Output of a DFT surrogate for known or invented materials (not calculations):

[ML-r2SCAN] Ca₃PdGa₃Zn₂ in P6̄2m: ΔE_f = -0.5 eV per atom
[ML-r2SCAN] Mn₂Pd₅Ge in Pbam: ΔE_f = -0.5 eV per atom
[ML-r2SCAN] IrGaAuZn in P4mm: ΔE_f = -0.3 eV per atom
[ML-HSE06] K₂₈HgZn₇P₁₄ in R3̄: ΔE_f = -0.4 eV per atom